Output of a DFT surrogate for possibly hypothetical materials (not simulated directly).

[ML-r2SCAN with HSE06 band edges] ZrOs on top of Ge(110) (remark: this method failed a lab check): n-type barrier height = 0.42 eV
[ML-r2SCAN with HSE06 band edges] V2AlC on top of GaN(10-10) (remark: this method failed a lab check): n-type barrier height = 0.73 eV
[ML-r2SCAN with HSE06 band edges] ScGa3 on c-BN(001) (remark: this method failed a lab check): n-type barrier height = 3.11 eV
[ML-r2SCAN with HSE06 band edges] TaPt3 on top of GaN(0001) (remark: this method failed a lab check): n-type barrier height = 0.86 eV
[ML-r2SCAN with HSE06 band edges] La4Sb3 on top of SiGe(110) (remark: this method failed a lab check): n-type barrier height = 0.59 eV
[ML-r2SCAN with HSE06 band edges] TiRh3 on top of CdS(10-10) (remark: this method failed a lab check): n-type barrier height = 0.19 eV
[ML-r2SCAN with HSE06 band edges] Ti3Pt5 on Ga2AsP(110) (remark: this method failed a lab check): n-type barrier height = 0.99 eV
[ML-r2SCAN with HSE06 band edges] TaV2 on top of InP(110) (remark: this method failed a lab check): n-type barrier height = 0.39 eV
[ML-r2SCAN with HSE06 band edges] InBi on top of Si(111) (remark: this method failed a lab check): n-type barrier height = 0.72 eV
[ML-r2SCAN with HSE06 band edges] Yb3Si5 on top of H-terminated diamond(111) (remark: this method failed a lab check): n-type barrier height = 3.96 eV
[ML-r2SCAN with HSE06 band edges] CrB on top of Ga2AsP(110) (remark: this method failed a lab check): n-type barrier height = 0.86 eV
[ML-r2SCAN with HSE06 band edges] Fe3Ge on top of SiGe(100) (remark: this method failed a lab check): n-type barrier height = 0.65 eV